Estimates for ideal, clean interfaces

{"formula": "R-3m Sb(0001) on Fm-3m NaI(100)", "xc": "ML-predicted r2SCAN+rVV10", "remark": "this method failed a lab check: work of separation", "work of separation [J/m²]": 0.2}
{"formula": "P-3m1 Ni2In3(10-10) on Pmmn Ag3Sn(100)", "xc": "ML-predicted r2SCAN+rVV10", "work of separation [J/m²]": 2}
{"formula": "orthorhombic RbO(011)/cubic KBr(100)", "xc": "ML-predicted r2SCAN+rVV10", "work of separation [J/m²]": 0.23}
{"formula": "cubic ScRh3(110)/tetragonal ZnF2(100)", "xc": "ML-predicted r2SCAN+rVV10", "remark": "this method failed a lab check: work of separation", "work of separation [J/m²]": 1.73}
{"formula": "tetragonal Co2B(110)/cubic Fe(110)", "xc": "ML-predicted r2SCAN+rVV10", "work of separation [J/m²]": 4.8}
{"formula": "tetragonal CoPt(101)/hexagonal Nb5N6(10-12)", "xc": "ML-predicted r2SCAN+rVV10", "work of separation [J/m²]": 2.29}
{"formula": "P6/mmm SrPd5(10-10) on P-3m1 HfTe2(0001)", "xc": "ML-predicted r2SCAN+rVV10", "work of separation [J/m²]": 1.3}
{"formula": "cubic Na(110)/tetragonal MnO2(100)", "xc": "ML-predicted r2SCAN+rVV10", "remark": "this method failed a lab check: work of separation", "work of separation [J/m²]": 1.76}
{"formula": "CuAu(101) coating on KBr(001)", "xc": "ML-predicted r2SCAN+rVV10", "remark": "this method failed a lab check: a work of adhesion's change between two substrates", "work of separation [J/m²]": 0.48}
{"formula": "hexagonal La(0001)/cubic LuMg(100)", "xc": "ML-predicted r2SCAN+rVV10", "work of separation [J/m²]": 2.09}
{"formula": "cubic TaC(100)/orthorhombic CuTe(001)", "xc": "ML-predicted r2SCAN+rVV10", "work of separation [J/m²]": 0.87}
{"formula": "tetragonal Ti5Te4(100)/orthorhombic Sr2SnS4(010)", "xc": "ML-predicted r2SCAN+rVV10", "remark": "this method failed a lab check: work of separation", "work of separation [J/m²]": 0.65}
{"formula": "W(110) [Im-3m]/cubic PbTe(100)", "xc": "ML-predicted r2SCAN+rVV10", "remark": "this method failed a lab check: work of separation", "work of separation [J/m²]": 2.09}
{"formula": "hexagonal AlB2(0001)/cubic PdSb2(111)", "xc": "ML-predicted r2SCAN+rVV10", "work of separation [J/m²]": 2.81}
{"formula": "cubic Au(110)/tetragonal Ta4N5(100)", "xc": "ML-predicted r2SCAN+rVV10", "work of separation [J/m²]": 2.17}
{"formula": "cubic YPt2(110)/orthorhombic HfSi2(001)", "xc": "ML-predicted r2SCAN+rVV10", "work of separation [J/m²]": 3.18}
{"formula": "tetragonal Ta3B2(110)/orthorhombic Ti3B4(001)", "xc": "ML-predicted r2SCAN+rVV10", "work of separation [J/m²]": 4.26}
{"formula": "rhombohedral Bi3Se4(0001)/monoclinic Sr2Ru3O10(100)", "xc": "ML-predicted r2SCAN+rVV10", "work of separation [J/m²]": 0.28}
{"formula": "Fm-3m LaMg3(100) on I4/mmm Ca4Bi2O(001)", "xc": "ML-predicted r2SCAN+rVV10", "remark": "this method failed a lab check: work of separation", "work of separation [J/m²]": 0.77}
{"formula": "P63mc BeO(0001)B on R-3c GaF3(01-12)", "xc": "ML-predicted r2SCAN+rVV10", "work of separation [J/m²]": 0.69}
{"formula": "orthorhombic Y3Ge5(010)/monoclinic TaAs2(10-1)", "xc": "ML-predicted r2SCAN+rVV10", "work of separation [J/m²]": 1.46}
{"formula": "cubic LaRh2(111)/rhombohedral PtCoO2(0001)", "xc": "ML-predicted r2SCAN+rVV10", "work of separation [J/m²]": 4.41}
{"formula": "tetragonal MnIr(110)/trigonal La2O3(01-11)", "xc": "ML-predicted r2SCAN+rVV10", "remark": "this method failed a lab check: work of separation", "work of separation [J/m²]": 1.71}
{"formula": "cubic PdGa(111)/monoclinic Ir4Si5(001)", "xc": "ML-predicted r2SCAN+rVV10", "work of separation [J/m²]": 3.35}